Properties predicted by machine learning for real and hypothetical materials (not calculations):

Task: estimate the ML-r²SCAN+rVV10 result for monolayer PbI2 on TiS2.
Answer: unrelaxed work of separation 0.2 J/m²

Q: What does ML-r2SCAN meta-GGA give for BiLu3S6 in P21/m?
A: The electronic permittivity by r2SCAN is 7.6.

Task: estimate the ML-DFT (PBEsol) result for a K₂Pt₈Sn(010) slab in Amm2, no. 38.
Answer: surface energy 1.2 J/m²

Task: estimate the ML model of the study of a defect (r²SCAN+rVV10, against HSE06's band edges) result for a Sb atom occupying a Te lattice site in Ga₇Te₁₀ in R32, no. 155 (remark: further charges may be stable).
Answer: defect's formation energy in mid-gap, under the growth that favours it 0.6 eV

Q: What does ML-r2SCAN meta-GGA give for MgHfZrN₃ in C2/m, no. 12?
A: The resistivity at 300 K is 21 μΩ cm.

Task: estimate the ML-RPBE result for a CuAg₂Zn(112) slab in P4mm, no. 99.
Answer: adsorption energy of CO by RPBE -0.3 eV

Task: estimate the ML-r²SCAN+rVV10 result for amorphous 34.2Al₂O₃·49.7MgO·16.1ZrO₂ (remark: a learned potential made the glass).
Answer: formation energy -3.2 eV/atom

Task: estimate the ML-DFT (PBEsol) result for LiCaAc8B8O3N3 in P3m1.
Answer: energy of formation -1.2 eV per atom

Q: What does ML-r²SCAN+rVV10 give for amorphous Ti₀.₅₇Al₀.₄₃O₀.₇₁₄N₀.₇₁₄ (remark: a learned potential made the glass)?
A: The density is 3.8 g/cm³.

Q: What does ML-r2SCAN meta-GGA give for a LaPd₂Al₃(11-21) slab in P6/mmm, no. 191?
A: The surface energy is 1.4 J/m².

Task: estimate the ML-r2SCAN meta-GGA result for DyPdSn6 in P4/mmm.
Answer: energy of formation -0.2 eV per atom

Q: What does ML-r²SCAN+rVV10 give for amorphous Ge9Se64Te27 (remark: a learned potential made the glass)?
A: The Young's modulus is 15 GPa.

Q: What does ML-HSE06 + spin-orbit coupling give for InAs0.625P0.375/In0.875Al0.125As on InP(001) (remark: this method failed a lab check)?
A: The electron barrier from the first layer into the second is 0.0 eV.

Q: What does ML-r2SCAN meta-GGA give for Ta₈AlGa₇Fe₂Sn₇Ru₇ in F-43m, no. 216 (at 300 K)?
A: The isotopically pure lattice thermal conductivity is 10 W/(m K).

Task: estimate the ML-r²SCAN+rVV10 with HSE06 band edges result for single-layer MoS₂ supported on Co(10-10) (remark: this method failed a lab check).
Answer: electron barrier 0.7 eV

Q: What does ML-r²SCAN with HSE06 band edges give for a film of ReSi on 4H-SiC(0001) (remark: this method failed a lab check)?
A: The electron barrier is 1.3 eV.